These calculated values have been blurred a little, so none is exact.

The approximate r2SCAN+rVV10 with HSE06 band edges prediction for the band offset VBM(Bi2GeO5) − VBM(BiInO3) of the Bi2GeO5(110)/bismuth indate (100) heterointerface is -0.35 eV.
At the approximate r2SCAN+rVV10 with HSE06 band edges level, the band offset VBM(Zr3GeO8) − VBM(CaO) for the Zr3GeO8(001)/calcium oxide (100) heterointerface is -2.37 eV.
The approximate r2SCAN+rVV10 with HSE06 band edges data give the band offset VBM(Ca3BiN) − VBM(SrTiO3) for Pm-3m Ca3BiN(110) on Pm-3m SrTiO3(110) as about 3.82 eV.
With approximate r2SCAN+rVV10 with HSE06 band edges, the band offset VBM(Si3N4) − VBM(CaZn2As2) for P31c Si3N4(10-10) on P-3m1 CaZn2As2(10-11) is -2.92 eV.
The approximate r2SCAN+rVV10 with HSE06 band edges data give the band offset VBM(Cs2SnCl6) − VBM(SrMoO4) for the cesium hexachlorostannate (100)/strontium molybdate (001) heterointerface as 0.75 eV.
The approximate r2SCAN+rVV10 with HSE06 band edges band offset VBM(GdScO3) − VBM(SrZrO3) for the gadolinium scandate (001)/orthorhombic strontium zirconate (001) heterointerface (remark: 4f levels left out) is about 0.7 eV.
For the band offset VBM(NaHoS2) − VBM(PbZrO3) for the NaHoS2(10-14)/lead zirconate (100) heterointerface (remark: 4f levels left out), the approximate r2SCAN+rVV10 with HSE06 band edges value is -0.5 eV.
